# Properties predicted by machine learning for known or invented materials (not calculations)

With ML-DD-RSH-CAM, we obtain for Cd on Cu's site in CuPN2 (I-42d) (remark: further charges may be stable) a (+1/0) thermodynamic transition level above the valence band edge of 4.10 eV.
With ML-r²SCAN+rVV10, we obtain for Y2TeSe2 (R3m) a r2SCAN-BTE orientationally averaged lattice thermal conductivity at room temperature in the isotopically pure limit of 4.2 W m⁻¹ K⁻¹.
Calculations on monoclinic CaRhF$_6$ (C2/m, #12) with ML-r²SCAN yield a m$_e$* of 20.0 m0.
Calculations on triclinic Fe$_8$O$_9$(OH)$_6$ (P1, #1) with ML-r²SCAN+U and HSE06 yield an optical permittivity ε$_{opt}$ of 4.47.
With ML-r²SCAN, we obtain for tetragonal Nb$_3$W$_5$InS (P4mm, #99) a ħω_p of 3.63 eV.
Calculations on InAs0.625P0.375/AlAs on InP(001) with ML-HSE06 with spin–orbit coupling (remark: this method failed a lab check) yield a valence-band edge of InAs$_{0.625}$P$_{0.375}$ above that of AlAs of 0.33 eV.
With ML-r²SCAN+rVV10, we obtain for a-ZrO$_2$-Al$_2$O$_3$-SrO (24.4 mol% SrO and 16.3 mol% Al$_2$O$_3$, balance ZrO$_2$) (remark: a learned potential made the glass) a mass per unit volume of 4.63 g cm⁻³.
Calculations on the GeSe(100) [Pnma]/LaCuO$_2$(11-20) [R-3m] interface with ML-r²SCAN+rVV10 with HSE06 band edges yield a valence-band edge of GeSe above that of LaCuO$_2$ of 1.32 eV.
Calculations on the (11-1) monoclinic Pb$_3$Lu(PO$_4$)$_3$ surface (Cc, #9) with ML-r²SCAN yield a surface energy γ of 0.60 J m⁻².
With an ML model of the study of a defect (r²SCAN+rVV10, against HSE06's band edges), we obtain for a F$_{i}$ center in monoclinic SnCdTe$_2$ (Pm, #6) (remark: further charges may be stable) a defect formation energy E$_f$ (E$_F$ at midgap, most favorable chemical potentials) of 0.33 eV.
Calculations on Fm-3m Ir(111) on Pnma MoO3(100) with ML-r²SCAN+rVV10 with HSE06 band edges (remark: this method failed a lab check) yield a φ$_{Bn}$ of 0.24 eV.
Calculations on a-Al$_{0.6}$Mg$_{0.18}$Zr$_{0.16}$Si$_{0.06}$O$_x$N$_y$ (N/(N+O) = 0.14) with ML-r²SCAN+rVV10 (remark: a learned potential made the glass) yield an energy of formation ΔE$_f$ of -2.94 eV per atom.
Calculations on the (10-3) surface of Sr2P6O17 (P21) with ML-r²SCAN yield a surface energy γ of 0.59 J m⁻².
With ML-r²SCAN+rVV10 with HSE06 band edges, we obtain for the ZnGa$_2$O$_4$(110) [Fd-3m]/CaSnO$_3$(100) [Pnma] interface, coincidence cell 2 a valence-band edge of ZnGa$_2$O$_4$ above that of CaSnO$_3$ of 0.41 eV.
Calculations on a-La$_2$O$_3$-Al$_2$O$_3$-SiO$_2$ (34.8 mol% Al$_2$O$_3$ and 21.4 mol% SiO$_2$, balance La$_2$O$_3$) with ML-r²SCAN (remark: a learned potential made the glass) yield a predicted gap with tail states of 4.20 eV.
With ML-r²SCAN, we obtain for tetragonal TiMn$_2$GaN (P4/mmm, #123) a ħω_p of 2.97 eV.
With ML-r²SCAN with HSE06 band edges, we obtain for a Ca$_2$In contact to Si(100), with interfacial In (remark: this method failed a lab check) a φ$_{Bn}$ of 0.33 eV.
With ML-r²SCAN and r²SCAN+rVV10, we obtain for SrPbS3 (P21/c) an ε(0) of 23.0.
With ML-r²SCAN, we obtain for the (110) orthorhombic MnCo$_2$Si$_3$ surface (P2$_1$2$_1$2$_1$, #19) an electron work function of 4.99 eV.
Calculations on an YPt$_2$ contact to ZnO(10-10) with ML-r²SCAN yield an interfacial energy of -1.25 J m⁻².
With ML-r²SCAN+D3, we obtain for a-Ge$_{53}$Se$_{47}$ (remark: a learned potential made the glass) a per-atom formation energy of -0.09 eV per atom.
Calculations on ScAuSn(100) [F-43m] covered by Ca$_2$Ta$_2$O$_7$(100) [Fd-3m], coincidence cell 2 with ML-r²SCAN+rVV10 (remark: this method failed a lab check) yield a work of separation W$_{sep}$ of 1.30 J m⁻².
Calculations on CuInTe$_2$(110) [I-42d] with a NdZn(110) [Pm-3m] overlayer, coincidence cell 2 with ML-r²SCAN+rVV10 with HSE06 band edges (remark: this method failed a lab check; 4f levels left out) yield a φ$_{Bn}$ of 0.15 eV.
With ML-r²SCAN+rVV10, we obtain for the (1-10) triclinic KSrRh$_3$SnMn$_4$ surface (P-1, #2) a surface energy γ of 0.98 J m⁻².
With ML-HSE06, we obtain for I vacancy in Sr3O2I2 (C2/m) (remark: further charges may be stable) a (+1/0) thermodynamic transition level above the valence band edge of 3.23 eV.
Calculations on Pt(111) on Li3PO4(010) (lithiophosphate structure) with ML-r²SCAN+rVV10 with HSE06 band edges yield a φ$_{Bn}$ of 5.10 eV.
With ML-r²SCAN+rVV10, we obtain for amorphous Si48Al19Sr18Ti15 oxide (remark: a learned potential made the glass) a mass per unit volume of 3.04 g cm⁻³.
Calculations on the LaAl$_x$Sc$_{1-x}$O$_3$ (x = 0.25)–BaHf$_x$Ti$_{1-x}$O$_3$ (x = 0.25) heterointerface (substrate: BaHf$_{0.25}$Ti$_{0.75}$O$_3$(001)) with an ML model of a dielectric-dependent hybrid with spin–orbit coupling (remark: this method failed a lab check) yield a conduction-band edge of BaHf$_{0.25}$Ti$_{0.75}$O$_3$ above that of LaAl$_{0.25}$Sc$_{0.75}$O$_3$ of -2.82 eV.
With ML-HSE06 with spin–orbit coupling, we obtain for the In$_x$Al$_{1-x}$As (x = 0.75)–In$_{0.4375}$Al$_{0.375}$Ga$_{0.1875}$As heterointerface (substrate: InAs(001)) (remark: this method failed a lab check) a valence-band edge of In$_{0.75}$Al$_{0.25}$As above that of In$_{0.4375}$Al$_{0.375}$Ga$_{0.1875}$As of -0.05 eV.
Calculations on Sr6Cu(CN2)2N3 (P21/c) with ML-r²SCAN yield a hole eff. mass of 4.8 m0.
With ML-r²SCAN, we obtain for Mg5B4 (Immm) a modulus of rigidity (G) of 55 GPa.
With ML-r²SCAN, we obtain for monoclinic La$_2$MnScS$_6$ (P2$_1$/c, #14) a K$_0$ of 76 GPa.